A fitted model's guesses for possibly hypothetical materials.

IrMg₄RuY₂ (space group C2/m, #12) | ML-r2SCAN | plasma frequency: 3.26 eV